Surrogate-model predictions

formula & system & theory & migration barrier [eV] \\
\hline
monoclinic HfO2 & interstitial Co atom in charge state +1 & ML-predicted HSE06 & 3 \\